Values estimated by a neural network for possibly hypothetical materials.

According to ML-r2SCAN+rVV10, P6/mmm ThNi2(0001) on Pm-3m VSr3(111) (remark: this method failed a lab check) has a work of separation W_sep of 2.84 J m⁻².
According to ML-r2SCAN+rVV10, R-3m Pt3Te4(0001) on R3c BaB2O4(11-20) (remark: this method failed a lab check) has a work of separation W_sep of 0.34 J m⁻².
According to ML-r2SCAN+rVV10, NaCl-type KI(100) with a face-centered cubic Pt(110) overlayer (remark: this method failed a lab check) has a work of separation W_sep of 0.92 J m⁻².
At the ML-r2SCAN+rVV10 level, I41/amd Sn(100) on Pnma Sr3SiO(010) (remark: this method failed a lab check) shows a work of separation W_sep of 1.15 J m⁻².
According to ML-r2SCAN+rVV10, cubic Ir3Ge7(100) with a cubic LaPb3(110) overlayer (remark: this method failed a lab check) has a work of separation W_sep of 1.90 J m⁻².
At the ML-r2SCAN+rVV10 level, tetragonal Ga2AsP(100) [zincblende (110)] with a bcc Cr(110) overlayer (remark: this method failed a lab check) shows a work of separation W_sep of 3.01 J m⁻².
According to ML-r2SCAN+rVV10, MoSi2-type OsAl2(001) with a face-centered cubic Al(111) overlayer, coincidence cell 2 (remark: this method failed a lab check) has a work of separation W_sep of 2.41 J m⁻².
At the ML-r2SCAN+rVV10 level, tetragonal Th2N2Te(103) with an orthorhombic WP2(010) overlayer (remark: this method failed a lab check) shows a work of separation W_sep of 1.03 J m⁻².
At the ML-r2SCAN+rVV10 level, cubic ZnTe(100) with a cubic ScPd3(100) overlayer (remark: this method failed a lab check) shows a work of separation W_sep of 1.96 J m⁻².
According to ML-r2SCAN+rVV10, orthorhombic CrSBr(001) with a rhombohedral PdCoO2(01-12) overlayer (remark: this method failed a lab check) has a work of separation W_sep of 0.44 J m⁻².
According to ML-r2SCAN+rVV10, cubic BAs(110) with a cubic MgSe(100) overlayer (remark: this method failed a lab check) has a work of separation W_sep of 0.48 J m⁻².
According to ML-r2SCAN+rVV10, cubic CsF(100) with a hexagonal WN(0001) overlayer (remark: this method failed a lab check) has a work of separation W_sep of 0.50 J m⁻².
According to ML-r2SCAN+rVV10, tetragonal AcOBr(001) with a hexagonal V2AlC(0001) overlayer (remark: this method failed a lab check) has a work of separation W_sep of 0.81 J m⁻².
At the ML-r2SCAN+rVV10 level, rhombohedral SrCN2(11-20) with a hexagonal NbB2(0001) overlayer (remark: this method failed a lab check) shows a work of separation W_sep of 1.27 J m⁻².
According to ML-r2SCAN+rVV10, Cmc21 BaZnF4(110) on Cmcm MgTi2O5(001) (remark: this method failed a lab check) has a work of separation W_sep of 1.24 J m⁻².
At the ML-r2SCAN+rVV10 level, tetragonal AgLaOS(001) with a trigonal Ta2C(01-11) overlayer (remark: this method failed a lab check) shows a work of separation W_sep of 2.00 J m⁻².
According to ML-r2SCAN+rVV10, CaF2-type NiSi2(111) with a CaF2-type NiSi2(110) overlayer (remark: this method failed a lab check) has a work of separation W_sep of 2.06 J m⁻².
At the ML-r2SCAN+rVV10 level, hexagonal Ti(0001) with a trigonal Ta2C(0001) overlayer (remark: this method failed a lab check) shows a work of separation W_sep of 5.50 J m⁻².
According to ML-r2SCAN+rVV10, zinc-blende AgI(110) with a cubic SrTe(100) overlayer (remark: this method failed a lab check) has a work of separation W_sep of 0.42 J m⁻².
According to ML-r2SCAN+rVV10, tetragonal V3B2(110) with a fcc Cu(111) overlayer, coincidence cell 3 (remark: this method failed a lab check) has a work of separation W_sep of 4.14 J m⁻².
At the ML-r2SCAN+rVV10 level, Pbcn Rh2O3(010) on R-3c LaAlO3(10-14), fit 2 (remark: this method failed a lab check) shows a work of separation W_sep of 3.17 J m⁻².
At the ML-r2SCAN+rVV10 level, hexagonal SrAgP(10-12) with a body-centered cubic Ta(110) overlayer (remark: this method failed a lab check) shows a work of separation W_sep of 2.48 J m⁻².
According to ML-r2SCAN+rVV10, hexagonal Ta2AlC(0001) with a cubic KMgF3(110) overlayer (remark: this method failed a lab check) has a work of separation W_sep of 1.43 J m⁻².
According to ML-r2SCAN+rVV10, 413 MAX phase AlTi4N3(0001) with a cubic CdS(110) overlayer (remark: this method failed a lab check) has a work of separation W_sep of 3.02 J m⁻².